C8 Nb4 Sn3 W1 [Pmm2, no. 25] was studied in ML-PBEsol, where its E_form equals -0.15 eV per atom.